Surrogate-model predictions

surrogate r2SCAN+rVV10 run on orthorhombic CoGe2(110) deposited on cubic Ag(111) finished: work of separation W_sep = 1.98 J/m2
surrogate r2SCAN+rVV10 run on monoclinic TaSe3(001) deposited on tetragonal ZrSiSe(001) finished: work of separation W_sep = 0.27 J/m2
surrogate r2SCAN+rVV10 run on hexagonal NbSe2(0001) deposited on cubic Ti3AlN(100) finished: work of separation W_sep = 1.93 J/m2
surrogate r2SCAN+rVV10 run on cubic NdTe(100) deposited on orthorhombic Sr2Ge(100) (remark: this method failed a lab check: work of separation) finished: work of separation W_sep = 0.65 J/m2
surrogate r2SCAN+rVV10 run on orthorhombic SrNbO3(100) deposited on rhombohedral MoS2(0001) (remark: this method failed a lab check: work of separation) finished: work of separation W_sep = 1.11 J/m2
surrogate r2SCAN+rVV10 run on cubic YPt2(100) deposited on cubic TiW(111) [bcc (111)] finished: work of separation W_sep = 4.32 J/m2
surrogate r2SCAN+rVV10 run on orthorhombic Ir3Si4(100) deposited on rhombohedral RbSmO2(10-14) (remark: this method failed a lab check: work of separation) finished: work of separation W_sep = 1.23 J/m2
surrogate r2SCAN+rVV10 run on rhombohedral Ni3C(11-23) deposited on trigonal Rb2PtC2(10-10) (remark: this method failed a lab check: work of separation) finished: work of separation W_sep = 0.71 J/m2
surrogate r2SCAN+rVV10 run on orthorhombic SrBi2Ta2O9(100) deposited on cubic LiF(100) finished: work of separation W_sep = 0.6 J/m2
surrogate r2SCAN+rVV10 run on tetragonal AgGaTe2(110) deposited on rhombohedral Sr2NI(10-14) finished: work of separation W_sep = 0.67 J/m2
surrogate r2SCAN+rVV10 run on Im-3m Cr(110) on F-43m CdSe(100) (remark: this method failed a lab check: work of separation) finished: work of separation W_sep = 1.91 J/m2
surrogate r2SCAN+rVV10 run on trigonal Ba3MgNb2O9(11-20) deposited on cubic ZnAl2S4(110) finished: work of separation W_sep = 1.13 J/m2
surrogate r2SCAN+rVV10 run on tetragonal Ba3SiO5(110) deposited on orthorhombic CaBr2(010) finished: work of separation W_sep = 0.82 J/m2
surrogate r2SCAN+rVV10 run on Fm-3m Cu(111) on Pm-3m SrMg(111) finished: work of separation W_sep = 2.09 J/m2
surrogate r2SCAN+rVV10 run on cubic Mo(111) deposited on hexagonal Cd(0001) finished: work of separation W_sep = 2.41 J/m2
surrogate r2SCAN+rVV10 run on cubic Fe(110) deposited on cubic V3Ge(111) finished: work of separation W_sep = 4.41 J/m2